Machine-learning estimates, not calculations

[surrogate hybrid DFT (HSE06)] wurtzite GaN in P63mc, K on Ga's site next to S on N's site (remark: shallow levels aren't counted): E_CBM - E(0/−) = 2.16 eV
[surrogate hybrid DFT (HSE06)] ordered Hf0.5Zr0.5O2 in Pc, No. 7, Y_{Zr}-O_{i} complex, an ordered alloy (remark: shallow levels aren't counted): E_CBM - E(+/−) = 4.43 eV
[estimated hybrid DFT (HSE06)] β-gallia, Re_{Ga}-Y_{Ga} complex (remark: shallow levels aren't counted): E_CBM - E(2+/+) = 1.7 eV
[surrogate hybrid DFT (HSE06)] aluminum nitride, Hf_{Al}-Re_{Al} complex (remark: shallow levels aren't counted): E_CBM - E(0/−) = 0.76 eV
[ML-estimated hybrid DFT (HSE06)] beta-silicon nitride, C_{Si}-Zn_{Si} complex (remark: shallow levels aren't counted): E_CBM - E(0/−) = 4.79 eV
[surrogate hybrid DFT (HSE06)] 4H-silicon carbide, substitutional Ga impurity at the C site complexed with a substitutional vanadium impurity at the Si site (remark: shallow levels aren't counted): E_CBM - E(+/0) = 2.48 eV
[ML-predicted hybrid DFT (HSE06)] magnesia, Ga_{Mg}-Ni_{i} complex (remark: shallow levels aren't counted): E_CBM - E(2+/+) = 3.07 eV
[ML-hybrid DFT (HSE06)] bixbyite indium sesquioxide in Ia-3, No. 206, Cl_{i}-N_{i} complex (remark: shallow levels aren't counted): E_CBM - E(3+/2+) = 1.87 eV
[surrogate hybrid DFT (HSE06)] anatase titania, Mo_{Ti}-Se_{O} complex (remark: shallow levels aren't counted): E_CBM - E(2+/+) = 0.73 eV
[ML-predicted hybrid DFT (HSE06)] monoclinic HfO2 in P21/c, Cu on Hf's site next to Sr on Hf's site (remark: shallow levels aren't counted): E_CBM - E(3−/4−) = 2.96 eV
[ML-hybrid DFT (HSE06)] 2H-tungsten diselenide, K_{W}-Vac_{W} complex (remark: shallow levels aren't counted): E_CBM - E(−/2−) = 0.5 eV
[ML-hybrid DFT (HSE06)] h-BN in P63/mmc, Ag on B's site next to As on N's site (remark: shallow levels aren't counted): E_CBM - E(+/0) = 3.78 eV
[ML-hybrid DFT (HSE06)] indium(III) phosphide, Ge_{In}-Mo_{In} complex (remark: shallow levels aren't counted): E_CBM - E(2+/+) = 0.48 eV
[ML-hybrid DFT (HSE06)] zincblende Si0.5Ge0.5, O_{Ge}-Sn_{Ge} complex, an ordered alloy (remark: shallow levels aren't counted): E_CBM - E(+/0) = 0.8 eV
[estimated hybrid DFT (HSE06)] monoclinic zirconium oxide in P2_1/c, No. 14, Te_{O}-Zn_{Zr} complex (remark: shallow levels aren't counted): E_CBM - E(4+/2+) = 3.99 eV
[surrogate hybrid DFT (HSE06)] cubic yttrium(III) oxide in Ia-3, No. 206, Te_{O}-Na_{i} complex (remark: shallow levels aren't counted): E_CBM - E(5+/3+) = 5.22 eV